The following values are all machine-learning estimates of the named functional's results, rather than calculations or measurements. Some random noise has been added.

Estimated interstitial trapping energy for a single carbon interstitial held at a vacancy decorated with three Se on adjacent substitutional sites in α-Ge (remark: all defects neutral) (ML-predicted DFT-HSE06): 1.5 eV.
Using ML-predicted DFT-HSE06, we find that the association energy for neutral defects (energy cost of separating the pair) for C_{Ge}–Na_{Ge} in zinc-blende SiGe (F-43m, no. 216, an ordered alloy) is 0.80 eV.
Our ML-predicted DFT-HSE06 estimate of the E_bind (neutral pair from neutral constituents, energy released on pairing) for the complex formed by substitutional Zn and substitutional B in diamond-cubic germanium (Fd-3m) is 0.0 eV.
In the case of the zirconium interstitial bound to a vacancy with one B on neighbouring lattice sites in Si (remark: all defects neutral), the interstitial trapping energy from ML-predicted DFT-HSE06 is 4.2 eV.
As for a C interstitial defect paired with Sc at a substitutional site in Si, the E_b for neutral defects (isolated defects minus complex) with ML-predicted DFT-HSE06 comes out at about 2.8 eV.
Turning to substitutional La next to Ta in an interstitial position in Ge, the ML-predicted DFT-HSE06 E_bind (neutral pair from neutral constituents, isolated defects minus complex) amounts to about 2.0 eV.
Note on diamond-cubic Ge (Fd-3m) containing an interstitial tungsten atom attached to a vacancy whose nearest neighbours include one B (remark: all defects neutral): incremental interstitial binding energy with ML-predicted DFT-HSE06 is 3.96 eV.
The short answer is that the ML-predicted DFT-HSE06 binding energy for neutral defects (positive = bound) for the molybdenum-nitrogen pair (Mo_i–N_Si) in elemental silicon-I is about 1.9 eV.
Question: For the complex formed by a B dopant on a Si site and an interstitial Hf atom (B(Si)–Hf(i)) in zincblende Si0.5Ge0.5 (ordered alloy), what is the binding energy (positive = bound) for neutral pair from neutral constituents in ML-predicted DFT-HSE06? Answer: 1.67 eV.
Within the ML-predicted DFT-HSE06 approximation, the binding energy (positive if they attract) (between neutral defects) for a Mn–C defect pair (Mnᵢ–Cᵢ) in zinc-blende SiGe (F4̄3m, an ordered alloy) takes the value 1.8 eV.
For reference, the ML-predicted DFT-HSE06 interstitial binding energy (relative to the existing neutral cluster and a distant neutral interstitial, positive if bound) for the Zn_i defect added to the vacancy-dopant cluster Te2V in Ge is about 3.3 eV.
ML-predicted DFT-HSE06 predicts the binding energy (neutral defects, positive = bound) for a nearest-neighbor Y(Ge)–Pt(i) pair in zinc-blende Si0.5Ge0.5 (compositionally ordered alloy) to be about 3.3 eV.
